Predictions of a model fitted to DFT for real and hypothetical materials (not simulated directly)

At the ML-DFT (r2SCAN) level, triclinic CaPbCu2SnTe4 [P1] (at 300 K) shows an isotopically pure lattice thermal conductivity of 0.54 W/(m K). At the ML-DFT (r2SCAN) level, Na5Po5Pd2Br5 [P21/m] (at 300 K) shows an isotopically pure lattice thermal conductivity of 0.56 W/(m K).